The ML-estimated fundamental gap of Cs₂Sc₂Te₅ [C2/c] is of order 0.68 electron volts.
The ML-estimated fundamental gap of HfS1.72Te0.28 is of order 0.88 electron volts.
The ML-estimated fundamental gap of Pb₀.₅₈Fe₀.₄₂I₂ is of order 2.09 electron volts.
The ML-estimated fundamental gap of K₀.₉₅Rb₀.₀₅Cl [Fm-3m] is of order 8.30 electron volts.